Machine-learning estimates, not calculations

| formula | symmetry | system | functional | result |
|---|---|---|---|---|
| HfO2 | Pca21 | Ca-on-Hf substitution next to a single W atom replacing Hf | estimated HSE06 | defect-pair binding energy for Ca_Hf(-2) + W_Hf(+1) → Ca_Hf–W_Hf(-1) 0.57 eV |
| SiC | F-43m | +3 state of interstitially diffusing In, 3C | surrogate HSE06 | rate-limiting migration barrier 3.34 eV |